Within ML-r²SCAN, non-crystalline Co-Zr-Hf (11 at.% Zr and 6 at.% Hf, balance Co) (remark: a learned potential made the glass) is found to have a formation energy of 0.0 eV per atom. Within ML-r²SCAN+rVV10, niobium magnesium tantalum oxide glass (Nb$_{0.55}$Mg$_{0.33}$Ta$_{0.12}$O$_{2.005}$) (remark: a learned potential made the glass) is found to have a formation energy of -2.9 eV per atom. aluminum strontium oxide glass (Al$_{0.8}$Sr$_{0.2}$O$_{1.4}$) was studied in ML-r²SCAN+rVV10 (remark: a learned potential made the glass), where its formation energy equals -3.3 eV per atom. amorphous Hf69Al28Y3 oxide was studied in ML-r²SCAN+rVV10 (remark: a learned potential made the glass), where its formation energy equals -3.6 eV per atom. La-Se-As glass (35 at.% Se and 28 at.% As, balance La) was studied in ML-r²SCAN+rVV10 (remark: a learned potential made the glass), where its formation energy equals -1.5 eV per atom. Within ML-r²SCAN+rVV10, HZO glass (Hf:Zr = 63:37) (remark: a learned potential made the glass) is found to have a formation energy of -3.7 eV per atom. Within ML-r²SCAN+rVV10, Al-Y-O glass (cation ratio Al:Y = 51:49) (remark: a learned potential made the glass) is found to have a formation energy of -3.6 eV per atom. Within ML-r²SCAN+rVV10, amorphous Si74Al26 oxide (remark: a learned potential made the glass) is found to have a formation energy of -3.0 eV per atom. Se-Te-Mg glass (13 at.% Te and 10 at.% Mg, balance Se) was studied in ML-r²SCAN+rVV10 (remark: a learned potential made the glass), where its formation energy equals -0.1 eV per atom. Within ML-r²SCAN, amorphous Co29B40Fe31 (remark: a learned potential made the glass) is found to have a formation energy of 0.0 eV per atom. tin gallium oxide glass (Sn$_{0.77}$Ga$_{0.23}$O$_{1.885}$) was studied in ML-r²SCAN+rVV10 (remark: a learned potential made the glass), where its formation energy equals -1.8 eV per atom. non-crystalline Fe-Co (27 at.% Co, balance Fe) was studied in ML-r²SCAN (remark: a learned potential made the glass), where its formation energy equals 0.1 eV per atom. Te-As-Ge glass (12 at.% As and 11 at.% Ge, balance Te) was studied in ML-r²SCAN+rVV10 (remark: a learned potential made the glass), where its formation energy equals 0.1 eV per atom. silicon magnesium zirconium oxide glass (Si$_{0.65}$Mg$_{0.29}$Zr$_{0.06}$O$_{1.71}$) was studied in ML-r²SCAN+rVV10 (remark: a learned potential made the glass), where its formation energy equals -3.0 eV per atom. zinc aluminum zirconium indium oxide glass (Zn$_{0.46}$Al$_{0.31}$Zr$_{0.17}$In$_{0.06}$O$_{1.355}$) was studied in ML-r²SCAN+rVV10 (remark: a learned potential made the glass), where its formation energy equals -2.6 eV per atom. Within ML-r²SCAN+rVV10, Se-Ge-Sn glass (32 at.% Ge and 16 at.% Sn, balance Se) (remark: a learned potential made the glass) is found to have a formation energy of -0.2 eV per atom. Within ML-r²SCAN+rVV10, amorphous Hf46Al42W12 oxide (remark: a learned potential made the glass) is found to have a formation energy of -3.3 eV per atom. aluminum lanthanum hafnium oxide glass (Al$_{0.56}$La$_{0.26}$Hf$_{0.18}$O$_{1.59}$) was studied in ML-r²SCAN+rVV10 (remark: a learned potential made the glass), where its formation energy equals -3.5 eV per atom. Within ML-r²SCAN, non-crystalline Co-Mg-Fe (25 at.% Mg and 23 at.% Fe, balance Co) (remark: a learned potential made the glass) is found to have a formation energy of 0.1 eV per atom. amorphous Ti77Sc13Zr10 oxide was studied in ML-r²SCAN+rVV10 (remark: a learned potential made the glass), where its formation energy equals -3.4 eV per atom. titanium zirconium yttrium oxide glass (Ti$_{0.71}$Zr$_{0.22}$Y$_{0.07}$O$_{1.965}$) was studied in ML-r²SCAN+rVV10 (remark: a learned potential made the glass), where its formation energy equals -3.4 eV per atom. silicon zinc hafnium magnesium oxide glass (Si$_{0.58}$Zn$_{0.15}$Hf$_{0.14}$Mg$_{0.13}$O$_{1.72}$) was studied in ML-r²SCAN+rVV10 (remark: a learned potential made the glass), where its formation energy equals -2.9 eV per atom. HfZrTaON glass (20.8 at.% Hf, 12.5 at.% Zr, 4.5 at.% Ta, 31.1 at.% O and 31.1 at.% N) was studied in ML-r²SCAN+rVV10 (remark: a learned potential made the glass), where its formation energy equals -2.6 eV per atom. Within ML-r²SCAN+rVV10, amorphous Ba39S23Se27Te11 (remark: a learned potential made the glass) is found to have a formation energy of -1.5 eV per atom. amorphous W82Si16Al2 oxide was studied in ML-r²SCAN+rVV10 (remark: a learned potential made the glass), where its formation energy equals -2.3 eV per atom. non-crystalline Al-C (39 at.% C, balance Al, 2.569 g/cm3) was studied in ML-r²SCAN+rVV10 (remark: a learned potential made the glass), where its formation energy equals 0.1 eV per atom. Within ML-r²SCAN+rVV10, amorphous Ge70N20H8O2 at 1.570 g/cm³ (remark: a learned potential made the glass) is found to have a formation energy of 0.2 eV per atom. Within ML-r²SCAN+rVV10, SiAlZrON glass (21.8 at.% Si, 11.5 at.% Al, 5 at.% Zr, 43.2 at.% O and 18.5 at.% N) (remark: a learned potential made the glass) is found to have a formation energy of -2.5 eV per atom. amorphous W64N29Ni7 was studied in ML-r²SCAN (remark: a learned potential made the glass), where its formation energy equals 0.1 eV per atom. Within ML-r²SCAN+rVV10, Se-Si-S glass (13 at.% Si and 6 at.% S, balance Se) (remark: a learned potential made the glass) is found to have a formation energy of -0.1 eV per atom. Si-N-H-O glass (6 at.% N, 4 at.% H and 4 at.% O, balance Si, 1.472 g/cm3) was studied in ML-r²SCAN+rVV10 (remark: a learned potential made the glass), where its formation energy equals 0.2 eV per atom. zirconium lanthanum hafnium oxide glass (Zr$_{0.64}$La$_{0.23}$Hf$_{0.13}$O$_{1.885}$) was studied in ML-r²SCAN+rVV10 (remark: a learned potential made the glass), where its formation energy equals -3.7 eV per atom.